A fitted model's guesses for known or invented materials:

When Rb4Ag2Fe2O5 (R3) is calculated with ML-r2SCAN+U, the electron band mass is 0.77 m0.
When the (031) surface of orthorhombic FeHCl4 (No. 58) (from the bulk band edges) is calculated with ML-r2SCAN+U, the ionisation energy is 8.04 eV.
We ran ML-r2SCAN+rVV10 on bilayer MoNCl3 (remark: this method failed a lab check) and found that its work of adhesion (Wad) is 0.161 J/m2.
When W(110)/rock salt-structured NaF(001) is calculated with ML-r2SCAN+rVV10 with HSE06 band edges, the electron barrier height is 3.42 eV.
When the (110) surface of Ir2Al (I4/mmm) is calculated with ML-DFT-r2SCAN, the oxygen adsorption energy calculated with the r²SCAN functional is -0.17 eV.
When vacancy-mediated oxygen self-diffusion in orthorhombic FeVSi2O6 (No. 60) (ion charge: -2, path: the easiest) is calculated with ML-r2SCAN on a learned potential's paths, the migration barrier Em is 0.95 eV.
We ran ML-DFT-r2SCAN on Re3Lu on an amorphous ZrO2 substrate (remark: a learned potential made the glass; this method failed a lab check) and found that its WF_eff is 3.66 eV.
We ran ML-r2SCAN+rVV10 on Cu(111)/rock salt-structured BaO(110) (remark: this method failed a lab check) and found that its separation work is 1.04 J/m2.
When triclinic In4Hf3O12 (No. 2) is calculated with ML-DFT-r2SCAN (remark: without LO-TO splitting), the highest Γ-point phonon frequency is 746 cm⁻¹.
When a neutral phosphorus vacancy (V_P) in monoclinic Hf7As2P2 (No. 8) (μ_P at the P-rich limit) is calculated with ML-DFT-r2SCAN, the energy of formation is 4.11 eV.
We ran ML-r2SCAN+rVV10 with HSE06 band edges on N vacancy in NaNO3 (P21/m) (remark: further charges may be stable) and found that its charge-state transition level (0/-1) referenced to the VBM is 3.82 eV.
We ran ML-DFT-r2SCAN on ScPd on top of β-Ga2O3(001) and found that its interface energy is -3.30 J/m2.
When the (110) surface of cubic Cr3Ni24Si5 (No. 221) is calculated with ML-DFT-r2SCAN, the surface energy is 2.43 J/m2.
We ran ML-DFT-r2SCAN on tetragonal NiRhPd (No. 107) and found that its free-carrier plasma frequency is 6.44 eV.
We ran ML-DFT-HSE06 on monoclinic Ba2S3 (No. 15) and found that its predicted band gap is 2.82 eV.
When PtSi on top of H-terminated diamond(100) is calculated with ML-DFT-r2SCAN, the interface energy is 1.49 J/m2.